Output of a DFT surrogate for real and hypothetical materials (not calculations):

[ML-r²SCAN+rVV10 shifted to the HSE06 gap] HfGeS3 (Pnma, No. 62): c-axis refractive index at 589 nm = 2.99
[ML-r²SCAN+rVV10 shifted to the HSE06 gap] TlMg2AlSe4 (I-42m, No. 121): c-axis refractive index at 589 nm = 2.59
[ML-r²SCAN+rVV10 shifted to the HSE06 gap] K2CdCl3F (Immm, No. 71): c-axis refractive index at 589 nm = 1.65
[ML-r²SCAN shifted to the HSE06 gap with spin–orbit coupling] MgGa2Te4 (P-1, No. 2): c-axis refractive index at 589 nm = 3.37